Estimates, from a fitted model

# ML-estimated E_g [eV]; ML-estimated Young's modulus [GPa]; ML-estimated Vickers hardness H_V [HV]
PbSe0.75S0.25 0.25 68 58
Nb₀.₀₁V₀.₉₉CO₃ 2.0 152 829
Ca₀.₉₈La₀.₀₂SnO₃ 4.6 213 892
Ba₀.₃Sr₀.₇ReH₉ 3.7 41.8 181
BaGaSbO₅ (C2/c) 3.8 128 621
Y0.4Bi0.6Cu3Te3 0.30 54 187
MgCo₂PbSeF₇ 3.2 77 337
Cs₃I₀.₇As₁.₃Cl₉ 2.2 14.1 85
Al0.9B0.1HO2 7.4 190 792
Cr₁.₃₈Sc₀.₆₂O₃ 3.1 259 1754
Na₂Dy₂Ti₃O₁₀ 3.4 197 780
CsSmSe₂ 2.9 54 162
Li₂O₁₂P₄Sr 8.0 79 437
Rb₂TiTeO₆ 3.1 138 606
ZnGa4Sb4Se 0.9 80 409
Y₄Te₃Se₄ 1.1 62 242
RbMnAgO₃ 1.5 56 360
Ag₂LaV₂O₇ 2.5 69 414
CsZrAgSe₃ 1.1 43.7 146
ZnCsO2 3.6 54 250
Gd₀.₉₉Nd₀.₀₁Zn₂B₅O₁₁ 6.2 196 1204
Cs₂SnBr₃.₉₅Cl₂.₀₅ 3.4 14.2 71
BaCo3S6 0.9 82 466
HSn2N3 2.0 168 883